# Output of a DFT surrogate for known or invented materials

tetragonal CuAlTe2(001) deposited on tetragonal BaTiO3(100) by ML-r2SCAN+rVV10 (remark: this method failed a lab check) -> W_sep 0.31 J m⁻²
Ag2InGaSeS3 (P1) by ML-r2SCAN (remark: without LO-TO splitting) -> highest-frequency Γ mode without LO–TO splitting 342 cm⁻¹
Ac4Mn3PdO12 (R-3) by ML-r2SCAN+U -> effective mass of a hole (m*h) 0.70 m0
Cs2CrAuF6 (R3) by ML-r2SCAN+U and HSE06 -> high-frequency dielectric constant 2.54